formula & space group & method & bulk modulus B_0 [GPa] \\
\hline
CuBiCo2O6 & Pma2 & ML-r²SCAN & 151 \\
Be3Sn2SiAs6 & I-42d & ML-r2SCAN+rVV10 & 74 \\
SrPdNiAu & F-43m & ML-r²SCAN & 84 \\
Rh3Pt4 & Immm & ML-r²SCAN & 265 \\
Ni2TaGa & Fm-3m & ML-GGA-PBEsol & 220 \\
Nb12BiSb3C4 & R32 & ML-r²SCAN & 188 \\
SnMoO4 & P213 & ML-r2SCAN+U+rVV10 & 26.9 \\
Sn2Te & P-3m1 & ML-r²SCAN & 40.8 \\
Hf4Ti10Zn6In3W & I4/mmm & ML-r²SCAN & 116 \\
K2SiO3 & Cmce & ML-r²SCAN & 47.6 \\
Ni2PdSb2 & R3m & ML-r²SCAN & 132 \\
La8In7O28(VO4) & P2 & ML-r²SCAN & 124 \\
Mg2IrAg2 & I4/mmm & ML-r²SCAN & 101 \\
Ti2MnAl2C3 & P-3m1 & ML-r²SCAN & 163 \\
Zn4SeS3 & P-43m & ML-r2SCAN+rVV10 & 77 \\
BaSrAl2 & Amm2 & ML-r²SCAN & 25.0 \\
Hf2CoAgN & P4/mmm & ML-r²SCAN & 179 \\
Ag2OsPd2W & P4/m & ML-r2SCAN+rVV10 & 198 \\
Ba2BiAlS3Se2 & Pnma & ML-r²SCAN & 33.3 \\
CaTeCu3B & P3m1 & ML-r2SCAN+rVV10 & 82 \\
Mg2Rh3P & R-3m & ML-r²SCAN & 162 \\
Li6MnO4 & P-42m & ML-r2SCAN+U & 88 \\
SrSmScAl3Cu11 & P4bm & ML-r²SCAN & 96 \\
PtO2(NO2)(NO3) & P312 & ML-r2SCAN+rVV10 & 26.4 \\